Rough figures, taken from calculations and perturbed at random

approximate HSE06 gives the copper–calcium complex (Cu(i)–Ca(Hf)) in monoclinic HfO2 a binding energy of the complex (positive if bound) for Ca(Hf)[2-] + Cu(i)[-] → (Ca(Hf)-Cu(i))[3-] of 0.07 eV.
approximate HSE06 predicts that the lanthanum–germanium complex (LaAl–GeAl) in sapphire (Al2O3) has a binding energy of the complex (positive if bound) for Ge(Al)[+] + La(Al)[+] → (Ge(Al)-La(Al))[2+] of 0.12 eV.